Estimates for ideal, clean interfaces

Q: What does ML-predicted r2SCAN+rVV10 give for cubic ErMg(111)/cubic NdZn(111)?
A: The work of separation is 2.7 J/m².

Task: estimate the ML-predicted r2SCAN+rVV10 result for orthorhombic Fe3C(010)/cubic HoHg(110).
Answer: work of separation 2.9 J/m²

Q: What does ML-predicted r2SCAN+rVV10 give for cubic YMg(100)/hexagonal Tc(0001)?
A: The work of separation is 3.25 J/m².

Q: What does ML-predicted r2SCAN+rVV10 give for Fm-3m GeTe(110) on Fm-3m HfO2(110)?
A: The work of separation is 0.79 J/m².